# Machine-learning estimates for known or invented materials (not calculations)

Formula; Method; Remark; Work of separation with slabs frozen at the interface geometry [J/m^2]
a-HfO2 covered by CuHf; ML-DFT (r2SCAN); a learned potential made the glass; 3.4